Surrogate-model predictions

Within estimated r2SCAN+rVV10, a film of tetragonal Hf3Ge2 (111) on trigonal praseodymium oxysulfide (01-11) (remark: this method failed a lab check: work of separation) is found to have an interface separation energy of 1.55 J m-2. a film of orthorhombic ruthenium diboride (100) on trigonal tellurium (10-10) was studied in estimated r2SCAN+rVV10 (remark: this method failed a lab check: work of separation), where its interface separation energy equals 1.64 J m-2. a film of NaCl-type lanthanum bismuthide (100) on cubic lead selenide (100) was studied in estimated r2SCAN+rVV10 (remark: this method failed a lab check: work of separation), where its interface separation energy equals 0.75 J m-2. Within estimated r2SCAN+rVV10, a film of tetragonal scandium vanadate (110) on trirutile-type magnesium tantalate (100) is found to have an interface separation energy of 2 J m-2. Within estimated r2SCAN+rVV10, a film of tetragonal tin dioxide (110) on wurtz-stannite AgCd2GaS4 (010) is found to have an interface separation energy of 1.17 J m-2. Within estimated r2SCAN+rVV10, P6/mmm NbB2(10-11) on F-43m ZnS(110) (remark: this method failed a lab check: work of separation) is found to have an interface separation energy of 0.93 J m-2. a tungsten (110)/Sr-terminated cubic perovskite-type strontium molybdate(IV) (001) stack was studied in estimated r2SCAN+rVV10 (remark: this method has passed no lab check, and failed one on pairs that react), where its work of interfacial separation per unit area equals 1.43 J m-2. Within estimated r2SCAN+rVV10, a film of trigonal CaZn2As2 (0001) on cubic strontium sulfide (100) is found to have an interface separation energy of 0.59 J m-2. a film of α-Ti3AlC2 (0001) on cubic CoGa (110) was studied in estimated r2SCAN+rVV10, where its interface separation energy equals 4.36 J m-2. a gallium (010)/cubic perovskite-type strontium molybdate(IV) (110) stack was studied in estimated r2SCAN+rVV10 (remark: this method has passed no lab check, and failed one on pairs that react), where its work of interfacial separation per unit area equals 1.41 J m-2. P4/mbm Nb3B2(100) on I4/m Ti4O5(100) was studied in estimated r2SCAN+rVV10, where its interface separation energy equals 3.12 J m-2. I4/mmm TiGa3(112) on Immm Ti3B4(001) was studied in estimated r2SCAN+rVV10, where its interface separation energy equals 2.92 J m-2. a film of tetragonal V3B2 (100) on orthorhombic platinum digermanide (010) was studied in estimated r2SCAN+rVV10, where its interface separation energy equals 4.53 J m-2. Within estimated r2SCAN+rVV10, Pnma NiGe(101) on P6/mmm YB2(11-20) is found to have an interface separation energy of 2.9 J m-2. Within estimated r2SCAN+rVV10, I4/mcm Cr5B3(101) on Fd-3m YPt2(100) is found to have an interface separation energy of 3.99 J m-2. Within estimated r2SCAN+rVV10, a film of cubic strontium sulfide (100) on orthorhombic KAs (001) is found to have an interface separation energy of 0.28 J m-2. a film of tetragonal silver gallium sulfide (101) on pyrite-type platinum diarsenide (100) was studied in estimated r2SCAN+rVV10, where its interface separation energy equals 0.91 J m-2. Within estimated r2SCAN+rVV10, an aluminum (111)/rhenium diboride-type rhenium diboride (10−10) stack (remark: this method has passed no lab check, and failed one on pairs that react) is found to have a work of interfacial separation per unit area of 3.5 J m-2. Within estimated r2SCAN+rVV10, a film of cubic ruthenium aluminide (100) on hexagonal gallium nitride (10-10) (remark: this method failed a lab check: work of separation) is found to have an interface separation energy of 3.04 J m-2. Within estimated r2SCAN+rVV10, a film of monoclinic tantalum trisulfide (10-1) on cubic boron arsenide (110) (remark: this method failed a lab check: work of separation) is found to have an interface separation energy of 0.38 J m-2. Within estimated r2SCAN+rVV10, a film of fluorite-type dysprosium dihydride (110) on cubic Nb3Al2C (110) is found to have an interface separation energy of 2.38 J m-2. a film of orthorhombic Hf3AlN (001) on tetragonal dicobalt boride (101) was studied in estimated r2SCAN+rVV10, where its interface separation energy equals 4.31 J m-2. Within estimated r2SCAN+rVV10, I-42d ZnSnP2(110) on Pnma CaZrO3(100) is found to have an interface separation energy of 1.31 J m-2. I4/mcm Ta5Ge3(110) on Pm-3n V3Si(100) was studied in estimated r2SCAN+rVV10, where its interface separation energy equals 4.45 J m-2.